Machine-learning estimates for known or invented materials.

According to ML-DFT-r2SCAN, Co3B on top of Ga2AsP(110) has a specific interfacial energy of 1.56 J/m².
According to ML-DFT-r2SCAN, Mg3La on Si(110), with segregated Sn has a specific interfacial energy of -0.06 J/m².
According to ML-DFT-r2SCAN, ZrAg on Ge(001) has a specific interfacial energy of -0.78 J/m².
According to ML-DFT-r2SCAN, AuSn on ZnTe(110) has a specific interfacial energy of 0.63 J/m².
At the ML-DFT-r2SCAN level, TiIr3 on top of Si(001) shows a specific interfacial energy of -0.07 J/m².
According to ML-DFT-r2SCAN, NbPt2 on top of β-Ga2O3(001) has a specific interfacial energy of 1.52 J/m².
At the ML-DFT-r2SCAN level, RhGa on AlGaAs2(110) shows a specific interfacial energy of 0.94 J/m².
At the ML-DFT-r2SCAN level, HfNi2Ga on top of ZnS(110) shows a specific interfacial energy of 0.30 J/m².